Task: estimate the ML-r2SCAN result for PbZr on amorphous SiO2 (remark: a learned potential made the glass; this method failed a lab check).
Answer: effective work function 4.15 eV

Task: estimate the ML-r2SCAN result for the crystalline Zr3LaN4/a-HfO2 interface (remark: a learned potential made the glass; this method failed a lab check).
Answer: effective work function 3.33 eV

Q: What does ML-r2SCAN give for the Rh3Zn/a-Al2O3 interface (remark: a learned potential made the glass; this method failed a lab check)?
A: The effective work function is 4.56 eV.

Task: estimate the ML-r2SCAN result for the WLa/a-HfO2 interface (remark: a learned potential made the glass; this method failed a lab check).
Answer: effective work function 3.28 eV

Task: estimate the ML-r2SCAN result for crystalline IrAlC2 on amorphous ZrO2 (remark: a learned potential made the glass; this method failed a lab check).
Answer: effective work function 4.14 eV

Task: estimate the ML-r2SCAN result for the largely disordered Pb3Zr/a-ZrO2 interface (remark: a learned potential made the glass; this method failed a lab check).
Answer: effective work function 3.77 eV

Q: What does ML-r2SCAN give for Cu3Ni on amorphous HfSiO4 (remark: a learned potential made the glass; this method failed a lab check)?
A: The effective work function is 4.34 eV.

Q: What does ML-r2SCAN give for crystalline Tl3Ru on amorphous ZrO2 (remark: a learned potential made the glass; this method failed a lab check)?
A: The effective work function is 4.00 eV.